Estimates, from a fitted model

Table. ML-estimated Debye temperature [K].
YC₂Ir₃, 328
Cs₃Cu₂O₆Sb, 227
Ti₂Co₀.₉₈Nb₀.₀₂, 386
Bi14Pt3, 115
Ba₀.₈₉P₁₂Ir₃.₉₅Pd₀.₀₅, 393
SiP₂S₇, 227
Ba₂V₃Zn₂Pt, 183
GdFePS, 339
SrLa3, 141
Al₄Se₃, 316
Au₀.₃₂Pt₀.₆₈Te₂, 192
Ag₂HgCl₄, 108
HVO2, 592
Ru2Sr, 217
AsPd2Zn2C, 254
Cr₅Si₂As, 547